# Output of a DFT surrogate for materials that may not exist

[ML-DD-RSH-CAM] W₂SeS₃ in Pm, substitutional As impurity at the Se site (As_Se) (remark: further charges may be stable): transition level above valence band (+1/0) = 0.01 eV
[ML-HSE06 hybrid DFT] BaCa₃BeCN₂ in R3̄m, substitutional Zn impurity at the Be site (Zn_Be) (remark: further charges may be stable): transition level above valence band (+1/0) = 0.44 eV
[ML-HSE06 hybrid DFT] CsPuSbO6 in Imma, Cs vacancy (remark: further charges may be stable): transition level above valence band (+1/0) = 0.34 eV
[ML-r2SCAN with HSE06 band edges] strontium pyrovanadate (Sr₂V₂O₇) in C2/m, substitutional N impurity at the O site (N_O) (remark: further charges may be stable): transition level above valence band (+1/0) = 1.64 eV
[ML-HSE06 hybrid DFT] YCuTeS in P2₁/c, substitutional F impurity at the S site (F_S) (remark: further charges may be stable): transition level above valence band (+1/0) = 1.11 eV
[ML-HSE06 hybrid DFT] Cd₄TeSe₃ in Pmm2, substitutional In impurity at the Cd site (In_Cd) (remark: further charges may be stable): transition level above valence band (+1/0) = 1.29 eV
[ML-HSE06 hybrid DFT] CaGa₂As₂O₉ in Cmc2₁, substitutional Cl impurity at the O site (Cl_O) (remark: further charges may be stable): transition level above valence band (+1/0) = 3.58 eV
[ML-HSE06 hybrid DFT] Y2Mo3O12 in Pba2, F on O's site (remark: further charges may be stable): transition level above valence band (+1/0) = 4.16 eV
[ML-r2SCAN with HSE06 band edges] MgSO4 in I-4, Cl on O's site (remark: further charges may be stable): transition level above valence band (+1/0) = 3.57 eV
[ML-r2SCAN with HSE06 band edges] CaBiO₂Br in P2₁/m, O self-interstitial (Oᵢ) (remark: further charges may be stable): transition level above valence band (+1/0) = 0.64 eV
[ML-HSE06 hybrid DFT] Au₂O(SeO₃)₂ in Pba2, substitutional Cl impurity at the O site (Cl_O) (remark: further charges may be stable): transition level above valence band (+1/0) = 1.98 eV
[ML-DD-RSH-CAM] gittinsite (CaZrSi₂O₇), substitutional N impurity at the O site (N_O) (remark: further charges may be stable): transition level above valence band (+1/0) = 2.65 eV
[ML-HSE06 hybrid DFT] In₂GeS₄ in Pnma, substitutional Cr impurity at the In site (Cr_In) (remark: further charges may be stable): transition level above valence band (+1/0) = 0.01 eV
[ML-HSE06 hybrid DFT] zirconium diiodide (ZrI₂) in P2₁/m, H interstitial defect (Hᵢ) (remark: further charges may be stable): transition level above valence band (+1/0) = 0.25 eV
[ML-r2SCAN with HSE06 band edges] Na₂Li₂Sn₃O₈ in P3c1, Li vacancy (V_Li) (remark: further charges may be stable): transition level above valence band (+1/0) = 0.71 eV
[ML-r2SCAN with HSE06 band edges] NaBeP in P4/nmm, Na self-interstitial (Naᵢ) (remark: further charges may be stable): transition level above valence band (+1/0) = 2.11 eV
[ML-DD-RSH-CAM] Be₂ZnO₃ in Pnma, O vacancy (V_O) (remark: further charges may be stable): transition level above valence band (+1/0) = 4.19 eV
[ML-DD-RSH-CAM] GeH2 in P42/nmc, H on Ge's site (remark: further charges may be stable): transition level above valence band (+1/0) = 1.67 eV
[ML-r2SCAN with HSE06 band edges] Pt₂GeO₆ in C2/m, substitutional C impurity at the O site (C_O) (remark: further charges may be stable): transition level above valence band (+1/0) = 1.02 eV
[ML-r2SCAN with HSE06 band edges] Bi₆HfO₈(PO₄)₂ in C2, substitutional Te impurity at the Bi site (Te_Bi) (remark: further charges may be stable): transition level above valence band (+1/0) = 3.25 eV
[ML-HSE06 hybrid DFT] CsNaLiSb in R3̄m, Sb self-interstitial (Sbᵢ) (remark: further charges may be stable): transition level above valence band (+1/0) = 0.48 eV
[ML-DD-RSH-CAM] CdInPS in Pmm2, Sb on S's site (remark: further charges may be stable): transition level above valence band (+1/0) = 0.32 eV
[ML-r2SCAN with HSE06 band edges] InAl₇N₈ in Cm, N vacancy (V_N) (remark: further charges may be stable): transition level above valence band (+1/0) = 3.83 eV
[ML-r2SCAN with HSE06 band edges] Ba₂SrMoO₆ in P2₁/c, Mo-on-Sr antisite (Mo_Sr) (remark: further charges may be stable): transition level above valence band (+1/0) = 3.43 eV